* triclinic La<sub>8</sub>Ta<sub>7</sub>SiO<sub>31</sub>F (P1): ML-r2SCAN ΔH<sub>f</sub> -3.5 eV/atom
* NaLuCuSe3 (Cmcm): ML-r²SCAN+rVV10 ΔH<sub>f</sub> -1.2 eV/atom
* tetragonal Sr<sub>6</sub>Sb<sub>4</sub>O (P4/mnc): ML-r²SCAN+rVV10 ΔH<sub>f</sub> -1.5 eV/atom
* monoclinic BaPt<sub>5</sub>Ge<sub>12</sub> (C2/m): ML-r2SCAN ΔH<sub>f</sub> -0.4 eV/atom
* rhombohedral SiFeCP (R3m): ML-r²SCAN+rVV10 ΔH<sub>f</sub> 0.0 eV/atom
* orthorhombic Sr<sub>2</sub>YMnO<sub>5</sub> (Cmcm): ML-r²SCAN+U ΔH<sub>f</sub> -3.1 eV/atom
* tetragonal Mg<sub>2</sub>Rh<sub>5</sub>B<sub>3</sub> (P4/mbm): ML-r2SCAN ΔH<sub>f</sub> -0.6 eV/atom
* orthorhombic LaPd<sub>2</sub>As (Pnma): ML-r2SCAN ΔH<sub>f</sub> -1.0 eV/atom
* rhombohedral Zn<sub>2</sub>IrTcO<sub>6</sub> (R3): ML-r2SCAN ΔH<sub>f</sub> -1.3 eV/atom
* monoclinic Pb<sub>2</sub>As<sub>2</sub>O<sub>6</sub> (P2<sub>1</sub>/c): ML-r2SCAN ΔH<sub>f</sub> -1.4 eV/atom
* ZnZr6Cl12 (R-3): ML-r2SCAN ΔH<sub>f</sub> -1.9 eV/atom
* rhombohedral Na<sub>3</sub>Hf<sub>4</sub>O<sub>12</sub> (R-3): ML-r²SCAN+U ΔH<sub>f</sub> -2.8 eV/atom
* Ra2PtThO6 (Fm-3m): ML-r2SCAN ΔH<sub>f</sub> -2.7 eV/atom
* orthorhombic ordered Sr<sub>0.5</sub>Ba<sub>0.5</sub>Cu<sub>2</sub> (Immm): ML-r2SCAN ΔH<sub>f</sub> 0.0 eV/atom
* orthorhombic B<sub>10</sub>C<sub>9</sub> (C222): ML-r2SCAN ΔH<sub>f</sub> -0.1 eV/atom
* cubic WAg (Pm-3m): ML-r2SCAN ΔH<sub>f</sub> 0.3 eV/atom